Machine-learning estimates, not calculations

ML-estimated HSE06 gives Ge on interstitial sites in the 0 charge state in CdTe [F-43m] (zinc-blende) an activation energy for migration of 0.63 eV. surrogate HSE06 gives the +1 state of the interstitial Si atom in zinc-blende GaAs a migration barrier of 0.86 eV. estimated r2SCAN gives F(i), q = +1 in θ-Al2O3 an activation energy for migration of 1.31 eV. ML-estimated r2SCAN gives Zr(Be) diffusing via V(Be) with charge 0 in wurtzite BeO a hopping barrier for long-range diffusion of 2.5 eV. estimated r2SCAN gives the Hf interstitial in the +2 charge state in Y2O3 (bixbyite) a kinetic barrier to long-range diffusion of 2.15 eV. surrogate r2SCAN predicts that mobile interstitial H, q = -1 in ZnTe [F-43m] (zinc-blende) has a migration barrier of 0.86 eV. surrogate r2SCAN gives migration of interstitial silver in HfO2 [Pca21] (polar orthorhombic, charge +2) a hopping barrier for long-range diffusion of 1.66 eV. estimated r2SCAN predicts that Ba migration by the interstitial mechanism in TiO2 [P42/mnm] (rutile, charge +2) has an energy barrier for diffusion (excluding formation) of 1.67 eV. ML-predicted r2SCAN predicts that Ti-site K with an adjacent Ti vacancy in C54 TiSi2 has a migration barrier of 3.96 eV. ML-estimated r2SCAN gives vacancy-assisted La on Si sites (with V_Si) with charge -2 in SiC [F-43m] (3C) a migration energy of 3.97 eV. ML-r2SCAN predicts that the +2 state of Sn atom at an interstitial site in monoclinic ZrO2 has a hopping barrier for long-range diffusion of 2.46 eV. surrogate HSE06 gives Nb(i)^+2 in bixbyite In2O3 a kinetic barrier to long-range diffusion of 1.78 eV. ML-predicted HSE06 predicts that vacancy-mediated Se_N (V_N partner) carrying total charge +2 in orthorhombic Si2N2O has an energy barrier for diffusion (excluding formation) of 4.61 eV. estimated r2SCAN gives Co migration by the interstitial mechanism in AlAs [F-43m] (zinc-blende, charge +1) a migration barrier of 0.64 eV. ML-predicted r2SCAN gives Cd migration by the vacancy mechanism in Ga2O3 [C2/m] (β-phase, on Ga's site, paired with a vacancy of Ga, charge -4) a migration barrier of 1.99 eV. estimated r2SCAN gives vacancy-mediated B diffusion in CoSi2 [Fm-3m] (fluorite-type, on Co's site, paired with a vacancy of Co) a long-range migration barrier of 2.48 eV.